Surrogate-model predictions for real and hypothetical materials.

According to ML-r2SCAN, CuLa6Zn2 (space group #12) has a volume of 30.0 Å³ per atom. At the ML-r2SCAN level, MgLu6Ge7O24 (space group #11) shows a volume of 13.1 Å³ per atom. At the ML-r2SCAN level, Mo6PtGa (space group #200) shows a volume of 15.2 Å³ per atom. At the ML-rev-vdW-DF2 level, HgNO3 (space group R-3c) shows a volume of 14.2 Å³ per atom.